Surrogate-model predictions

crystal; symmetry; system; theory; remark; transition level above valence band (+2/0) [eV]
alpha-Al2O3; R-3c; Li on Al's site next to interstitial C; ML-estimated DFT-HSE06; shallow levels aren't counted; 2.94